Estimated by a model fitted to DFT

| crystal | space group | system | functional | binding energy (positive if they attract) (Lu_Hf(-1) + C_i(0) → Lu_Hf–C_i(-1)) [eV] |
|---|---|---|---|---|
| HfO2 | Pca21, no. 29 | nearest-neighbor C_i–Lu_Hf pair | ML-predicted DFT-HSE06 | 0.29 |